Rough figures, taken from calculations and perturbed at random.

We report the approximate r2SCAN ΔG_seg at grain boundaries for W in Mo at 900 K as 0.0 eV.
The short answer is that the approximate r2SCAN ΔG_seg at grain boundaries for La in Au at 750 K is about -1.1 eV.
With approximate r2SCAN, the ΔG_seg at grain boundaries for H in the Ti matrix (T = 750 K) is -0.10 eV.
In the case of Ge in Ti at 850 K, the ΔG_seg at grain boundaries from approximate r2SCAN is about -0.08 eV.
Next is Sc in the Al matrix (T = 600 K), where approximate r2SCAN puts the ΔG_seg at grain boundaries at about -0.76 eV.
Note on Zr in the Ti matrix (T = 550 K): ΔG_seg at grain boundaries with approximate r2SCAN is about -0.2 eV.
We consider Ag in the Ti matrix (T = 750 K), for which the approximate r2SCAN ΔG_seg at grain boundaries is -0.18 eV.
Note that the approximate r2SCAN ΔG_seg at grain boundaries for Hf in the Pt matrix (T = 550 K) is about -0.1 eV.
System: Ca in the Al matrix (T = 550 K); functional: approximate r2SCAN; ΔG_seg at grain boundaries: -1.1 eV.
Approximate r2SCAN predicts the ΔG_seg at grain boundaries for Ir in the W matrix (T = 600 K) to be about -1.84 eV.
Modelling B in the Al matrix (T = 600 K) with approximate r2SCAN, one finds that the ΔG_seg at grain boundaries is -0.57 eV.
The value we adopt for the approximate r2SCAN ΔG_seg at grain boundaries of Sc in the Ir matrix (T = 750 K) is -0.71 eV.
We report the approximate r2SCAN ΔG_seg at grain boundaries for K in the Au matrix (T = 650 K) as -1.19 eV.
The approximate r2SCAN functional places the ΔG_seg at grain boundaries for In in the Pd matrix (T = 550 K) at -0.2 eV.
Result for Zn in the Al matrix (T = 850 K), approximate r2SCAN level, ΔG_seg at grain boundaries: -0.1 eV.
